Surrogate-model predictions

ML-predicted r²SCAN+rVV10 predicts that Hf(0001) on a Ni3C(10-14) substrate has an interfacial work of separation of 4.84 J m-2.

ML-predicted r²SCAN+rVV10 gives P63/mmc Be(10-11) on Fd-3m YNi2(100) an interfacial work of separation of 3.51 J m-2.

ML-predicted r²SCAN+rVV10 gives Ni3Si(111) on a trigonal GeO2(10-11) substrate (remark: this method failed a lab check: work of separation) an interfacial work of separation of 1.96 J m-2.

ML-predicted r²SCAN+rVV10 gives Cu3Al(100) on a SnSb2Te4(0001) substrate (remark: this method failed a lab check: work of separation) an interfacial work of separation of 0.82 J m-2.

ML-predicted r²SCAN+rVV10 gives Pnnm CuSe2(001) on Pnma Nb2C(100) an interfacial work of separation of 3.5 J m-2.

ML-predicted r²SCAN+rVV10 gives NbIr(110) on a ScPt3(110) substrate an interfacial work of separation of 4.96 J m-2.

ML-predicted r²SCAN+rVV10 predicts that SiC(110) [F-43m] on a Mg2Ge(110) substrate has an interfacial work of separation of 2.27 J m-2.

ML-predicted r²SCAN+rVV10 gives R-3m RbTmO2(0001) on P-3m1 Pd3P2S8(0001) an interfacial work of separation of 0.51 J m-2.